# Surrogate-model predictions for possibly hypothetical materials (not simulated directly)

crystal; space group; system; theory; remark; result
BaGeTeO₆; #188; point defect Cs_Ba; ML-r2SCAN with HSE06 band edges; further charges may be stable; transition level ε(0/−1) measured from the VBM 1.36 eV
amorphous As16Ga6S68Se10; -; -; ML-r2SCAN+D3; a learned potential made the glass; predicted Eg (without band tails) 1.81 eV
film of CaO (100) on Cu₂CdGeSe₄ (001); -; -; ML-r2SCAN+rVV10 with HSE06 band edges; -; Ev(CaO) - Ev(Cu₂CdGeSe₄) -1.50 eV
NbMoO2; Pmn21; (010) surface; ML-r²SCAN; -; E_vac − EF 4.14 eV
(Ta₂O₅)₀.₄₃₉(SiO₂)₀.₃₁₇(HfO₂)₀.₂₄₅ glass; -; -; ML-r2SCAN+rVV10; a learned potential made the glass; Young's modulus 88 GPa
MgSiN₂ (100)/Ir (001) interface; -; -; ML-r2SCAN+rVV10 with HSE06 band edges; -; φBn 3.47 eV
Cs2Rb3Ga3Ag5Ru2; Aem2; -; ML-r2SCAN+rVV10; -; predicted band-gap energy 0.00 eV
BeIn2Se4; Fd-3m; (111) surface; ML-PBEsol; -; valence band maximum below the vacuum level 5.46 eV
Ni₂ZnTi(210); #225; -; ML-r2SCAN+rVV10; -; E_vac − EF 4.24 eV
InLu₂P; #69; -; ML-r²SCAN; -; ΔEf -1.07 eV per atom
C₃H₁₂BiCl₃N₆O₃; #9; -; ML-r2SCAN+rVV10; -; predicted band-gap energy 4.29 eV
PbGe₂O₆; #162; -; ML-B3LYP; -; predicted band-gap energy 2.11 eV
Zr2TaSi; P42/n; (100) surface; ML-r²SCAN; -; E_vac − EF 3.63 eV
CdZnSnK2Se; P3m1; -; ML-r2SCAN+rVV10; -; ΔEf -0.61 eV per atom
monolayer α-In2Se3 (octahedral In down) on Co(10-10); -; -; ML-r2SCAN+rVV10 with HSE06 band edges; this method failed a lab check; φBn -0.16 eV
BaSbSeO₆; #149; -; ML-r2SCAN+U; -; effective mass of holes 8.4 m_0
Cd₃Ti deposited on amorphous HfO₂, with 4.5 O/nm² at the interface; -; -; ML-r²SCAN; a learned potential made the glass; work per unit area to separate the interface without relaxation 3.23 J/m2
ReFr₂At₆; #14; -; ML-r2SCAN+rVV10; without LO-TO splitting; highest optical phonon frequency at Γ 164 1/cm
Ru in Mo at 900 K; -; -; ML-r²SCAN; -; grain boundary segregation free energy -0.92 eV
R-3m PtTe(0001) on C2/m Ga2O3(100); -; -; ML-r2SCAN+rVV10; this method failed a lab check; work of separation 0.41 J/m2
W₄Si₃; #129; W_Si + Si_W antisite pair, charge: 0; ML-r²SCAN; -; formation energy of a close antisite pair 2.73 eV
Co₂₅Si₆₃B₁₂ glass (at.%); -; -; ML-r²SCAN; "a learned potential made the glass; the modulus is about 15% above a fully relaxed glass's"; Young's modulus 134 GPa
W₃Rh₇Ir₃Sn₄; #152; Rh_Sn + Sn_Rh antisite pair, charge: 0; ML-r²SCAN; -; formation energy of a close antisite pair 1.80 eV
Si₀.₃₇Ta₀.₃₂Al₀.₃₁O₁.₅₈₅N₀.₂₈ glass; -; -; ML-r²SCAN; a learned potential made the glass; formation energy per atom -2.65 eV per atom
Mn7FeCo16Si8; Fm-3m; (331) surface; ML-r²SCAN; -; E_vac − EF 4.41 eV
Si₁₆As₃₁Sb₂₂Te₃₁ glass (at.%); -; -; ML-r2SCAN+D3; a learned potential made the glass; predicted Eg (without band tails) 1.12 eV
PbBi2O4; Pmmm; -; ML-r²SCAN; -; electron band mass 0.41 m_0
Si₅₇Se₄₃ glass (at.%); -; -; ML-r2SCAN+rVV10; a learned potential made the glass; formation energy per atom -0.17 eV per atom
quartz-structured SiO₂ (0001)/RuAl (110) interface; -; -; ML-r2SCAN+rVV10; this method failed a lab check; work of separation 0.31 J/m2
Ge₂₄Si₆₅S₁₁ glass (at.%); -; -; ML-HSE06; a learned potential made the glass; predicted Eg (without band tails) 1.92 eV
Fm-3m Pd(111) on Im-3m W(111); -; -; ML-r2SCAN+rVV10; this method failed a lab check; work of separation 4.97 J/m2
Lu2MgNbO5N; P-1; -; ML-DD-r2SCANH with spin-orbit coupling; -; predicted band-gap energy 4.99 eV